Surrogate-model predictions for real and hypothetical materials (not first-principles results)

At the ML-r2SCAN+rVV10 shifted to the HSE06 gap level, Li2Na2ZnSb2 (R-3m) shows an efficiency of an ideal solar cell 0.5 μm thick by direct absorption of 11.4 %.
At the ML-r2SCAN+rVV10 shifted to the HSE06 gap level, monoclinic NaSi₄As₅ (P2₁/m, #11) shows an efficiency of an ideal solar cell 0.5 μm thick by direct absorption of 19.6 %.